Estimates, from a fitted model

# ML-estimated band gap E_g [electron-volts]; ML-estimated polycrystalline bulk modulus [GPa]
Cu0.735Cr0.0284Ga0.6816Ge0.285S2 2.11 65
NaInS$_{1.48}$Se$_{0.52}$ 2.84 45
AlBr$_{0.15}$Cl$_{2.85}$ 6.54 14
Na$_4$Mg$_{0.8}$Mn$_{0.2}$Ge$_2$Se$_6$ 2.27 31
Y$_{0.2}$Gd$_{0.8}$NbO$_4$ (C2/c) 4.79 160
Ba0.88Sr1.12ZnWO6 3.59 140
RbGaI$_4$ 2.94 10
Ga$_{0.57}$Y$_{0.43}$N 3.22 150
Mn$_{0.8}$Zn$_{0.2}$Ga$_2$Se$_4$ 2.51 44
NaInSe$_{1.11}$S$_{0.89}$ 2.57 44
Rb$_2$NaVO$_4$ (Cmc2$_1$) 3.92 37
PrIn3S5.82Se0.18 1.21 65
HfS2.9Te0.1 1.93 45
PtAu$_4$F$_{12}$ 1.86 29
Eu3FeO6 2.97 150
In$_{0.6}$Tm$_{0.4}$VO$_4$ 3.15 130
Nd$_6$ZnCd$_3$Cl$_4$O$_{11}$ 3.68 90
praseodymium aluminum tin sulfide PrAl3SnS7 2.63 41
K0.1Rb0.9Er2AsS7 (C2/c) 2.44 33
Ga1.1Cu1.63Se1.37 1.42 67
La$_5$Cu$_{5.064}$Zn$_{1.266}$S$_7$O$_4$ 2.32 90
K$_2$Hg$_{2.55}$Zn$_{0.45}$Sn$_2$S$_8$ 2.46 24
TlAgS$_2$ 1.31 46
Li$_2$Sn$_3$NiS$_{7.76}$O$_{0.24}$ 1.35 50
MgSiAg$_2$S$_4$ 3.27 62
K$_{0.75}$Cs$_{2.25}$AsO$_3$ 3.97 26
Ba$_3$LaReNiWO$_{12}$ 2.40 110
Ge0.4Sn0.6O2 3.93 220
Er$_{0.05}$Rh$_{0.95}$Br$_3$ 1.53 20
Al$_4$SnS$_7$ 3.38 32
Sr$_2$CaW$_{0.2}$Te$_{0.8}$O$_6$ (P2$_1$/c) 3.50 120
Zn$_{0.3}$In$_2$Te$_4$Ni$_{0.7}$ 0.72 32